Estimated by a model fitted to DFT

With ML-estimated r2SCAN+rVV10, we obtain for Fd-3m LaRu2(111) on a C2/m MgV2O6(001) substrate (remark: this method failed a lab check: work of separation) a work of separation of 2.3 J/m².